At the ML-r²SCAN level, neutral V(N) in SrLa3Cu2N4 (space group No. 38) (under nitrogen-rich conditions) shows a formation energy of 2.1 eV.

According to ML-r2SCAN+rVV10, neutral V(Te) in Cu3TaTeSe3 (space group No. 160) (under tellurium-rich conditions) has a formation energy of 3.7 eV.